Learned estimates of DFT results for real and hypothetical materials (not first-principles results):

[ML-r²SCAN] Fe2Co2Pt3 intermetallic [Cmmm]: resistivity at 300 K = 6.3 μΩ cm
[ML-r²SCAN+rVV10] amorphous Zr40Hf36Si24 oxide (remark: a learned potential made the glass): Young's modulus = 119 GPa
[ML-HSE] strontium zinc hydride (Sr2ZnH6) [P-3m1], (0001) slab, from the bulk band edges: ionization potential = 3.86 eV
[ML-r²SCAN+rVV10 with HSE06 band edges] W(110) on KBr(001) (rock salt structure): electron barrier = 1.99 eV